Within ML-DFT (r2SCAN), the (001) surface of GdIrSi5 (P4/mmm) is found to have an E_vac − EF of 4.4 eV.

Within ML-DFT (r2SCAN), Mg3Si6As8 (R-3m) (remark: without LO-TO splitting) is found to have a highest phonon wavenumber at q = 0 (without LO–TO splitting) of 483 1/cm.

Within ML-DFT (r2SCAN), RaSbO2At (Cmcm) (at 300 K) is found to have a lattice thermal conductivity without isotope scattering of 2.7 W m⁻¹ K⁻¹.

Substitutional Re on the W site in tungsten dinitride (P6422, No. 181) was studied in an ML model of the study of a defect (r2SCAN, against HSE06's band edges) (remark: further charges may be stable), where its defect formation energy for a midgap Fermi level, minimized over the allowed atomic chemical potentials equals 0.8 eV.